Machine-learning estimates for known or invented materials (not first-principles results)

Formula, Space group, Case, Method, Result
AuTl₄C (112̄0), "R3̄m, No. 166", -, ML-RPBE, Ead of H using RPBE 0.25 eV
Hf₇Ta (100), "Im3̄m, No. 229", -, ML-r²SCAN, DFT-r2SCAN adsorption energy of atomic carbon -0.32 eV
Bi₂HgPu (001), "P4/n, No. 85", -, ML-RPBE, Ead of H using RPBE 0.40 eV
CaRhPF, P4/nmm, (001) surface, ML-RPBE, energy of adsorption of CH₃ (GGA-RPBE) 0.83 eV
ScCuSe₂ (101̄), "P2/m, No. 10", -, an ML model of the study of adsorption in HSE06+D4 (starting from r2SCAN's structures), adsorption energy E_ads of CO calculated using HSE06 with the D4 dispersion correction -0.66 eV
BiSb (bismuth antimonide), "Pmma, No. 51", (001) facet, an ML model of the study of adsorption in HSE06+D4 (starting from r2SCAN's structures), hydrogen adsorption energy E_ads at the HSE06-D4 level 0.63 eV
CuCo₃N (210), "Pm3̄m, No. 221", -, an ML model of the study of adsorption in HSE06+D4 (starting from r2SCAN+rVV10's structures), sulfur adsorption energy E_ads at the HSE06-D4 level -2.30 eV
GaY₂La (113), "P4/mmm, No. 123", -, ML-r²SCAN, DFT-r2SCAN adsorption energy of atomic hydrogen -1.07 eV
NaNi5Ge3, Cmcm, (112) surface, ML-RPBE, Ead of H using RPBE -0.59 eV
fluorite-type nickel disilicide (110), -, -, ML-RPBE, Ead of O using RPBE -0.60 eV
NbMg₂C₃ (001), "Pnma, No. 62", -, ML-r²SCAN, DFT-r2SCAN adsorption energy of atomic hydrogen -0.76 eV
Yb₄AmO₁₀B₃ (100), "Cm, No. 8", -, ML-RPBE, Ead of H using RPBE -0.36 eV
Sn₃NiCu₂Zr₉ (100), "C2/m, No. 12", -, ML-r²SCAN, DFT-r2SCAN adsorption energy of atomic oxygen -3.35 eV
Pd₅Co₆U₂Ge₄ (010), "P4̄m2, No. 115", -, an ML model of the study of adsorption in HSE06 (starting from r2SCAN's structures), energy of sulfur adsorption with the Heyd–Scuseria–Ernzerhof (HSE06) functional -1.53 eV
FAl₂Si (112), "I4̄m2, No. 119", -, ML-RPBE, Ead of O using RPBE -1.44 eV
NbPdAu, C2/m, (100) surface, ML-r²SCAN, CO adsorption energy using the regularized-restored SCAN (r²SCAN) functional -1.28 eV